Estimated by a model fitted to DFT

crystal; functional; remark; work of separation [J/m²]
InSb (110)/cubic PbTiO3 (110); ML-predicted r2SCAN+rVV10; -; 0.6
Ag (100)/BaSe3 (001); ML-predicted r2SCAN+rVV10; this method failed a lab check: work of separation; 1.2
Al (100)/ThCl4 (101); ML-predicted r2SCAN+rVV10; this method failed a lab check: work of separation; 0.2
HgIn (10-14)/Cs2SnCl6 (111); ML-predicted r2SCAN+rVV10; this method failed a lab check: work of separation; 0.3
TaO2 (110)/Au (100); ML-predicted r2SCAN+rVV10; -; 1.4
Ba3P4 (110)/Rh2S3 (100); ML-predicted r2SCAN+rVV10; -; 1.2
Rh (111)/KBr (110) interface; ML-predicted r2SCAN+rVV10; this method failed a lab check: a work of adhesion's change between two substrates; 0.6
HfRu (111)/ScRh3 (111); ML-predicted r2SCAN+rVV10; -; 4.1
R-3m HgIn(01-12) on R-3m As(0001); ML-predicted r2SCAN+rVV10; -; 0.6
LuPd (110)/Pt (110); ML-predicted r2SCAN+rVV10; -; 4.8
Pb (100)/Ba2NF (01-12); ML-predicted r2SCAN+rVV10; this method failed a lab check: work of separation; 0.6
Fd-3m ZnGa2O4(100) on Pbam PbZrO3(001); ML-predicted r2SCAN+rVV10; -; 1.9
PrBr3 (11-20)/Sr4As2O (101); ML-predicted r2SCAN+rVV10; -; 0.5
Re (10-11)/orthorhombic BiVO4 (010); ML-predicted r2SCAN+rVV10; this method failed a lab check: work of separation; 1.6
P6/mmm LaGa2(0001) on Fm-3m Ag(100); ML-predicted r2SCAN+rVV10; -; 2
BaNbO3 (100)/AgLaOS (102); ML-predicted r2SCAN+rVV10; this method failed a lab check: work of separation; 1.6
P-3m1 PtSe2(0001) on Cmcm Ca3VN3(010); ML-predicted r2SCAN+rVV10; this method failed a lab check: work of separation; 0.8
LuIr2 (110)/TiPtGe (110); ML-predicted r2SCAN+rVV10; this method failed a lab check: work of separation; 4.1
PrPt2 (110)/Na2PtO2 (010); ML-predicted r2SCAN+rVV10; this method failed a lab check: work of separation; 1.5
NbTe4 (110)/Zr2InN (0001); ML-predicted r2SCAN+rVV10; -; 2.6
YMg (100)/ThGe (100); ML-predicted r2SCAN+rVV10; -; 2
P63/mmc Ti3SiC2(0001) on Fm-3m InTe(100); ML-predicted r2SCAN+rVV10; -; 2.9
P42/mnm TiO2(100) on F-43m CdTe(100); ML-predicted r2SCAN+rVV10; -; 0.4
Pm-3m TiTc(111) on F-43m AlP(111)B; ML-predicted r2SCAN+rVV10; this method failed a lab check: work of separation; 3.9